{"compound": "BaMgInF7", "space_group": "P21/c, #14", "method": "ML-r²SCAN+U", "elastic constant C33 [GPa]": 108}
{"compound": "HfZrScNi5P3", "space_group": "Pnma", "method": "ML-r²SCAN", "transverse acoustic velocity [km/s]": 3.48}
{"compound": "AlInSi2O7(100) surface", "space_group": "P-1, #2", "method": "ML-r²SCAN", "ESS − EV (filled surface states) [eV]": 0.65}
{"compound": "Ag2InAlSeS3", "space_group": "P1, #1", "method": "ML-r²SCAN", "r2SCAN band gap before spin-orbit correction [eV]": 1.47}
{"compound": "CoAl(110) on a V-ended V3Si(001) substrate", "method": "ML-r²SCAN+rVV10", "remark": "this method failed a lab check", "min(W_sep, 2γ_metal) [J/m²]": 4.00}
{"compound": "C8H8Li2N4O5Se", "space_group": "P3, #143", "method": "ML-r²SCAN+rVV10", "bulk modulus [GPa]": 20}
{"compound": "cubic FeCo(110)/cubic antiperovskite Ca3PN(100) stack", "method": "ML-r²SCAN+rVV10 with HSE06 band edges", "remark": "this method failed a lab check", "ΦBp [eV]": 0.42}
{"compound": "Ho5NiPb3", "space_group": "P63/mcm, #193", "method": "ML-r²SCAN", "maximum plasma frequency [eV]": 3.01}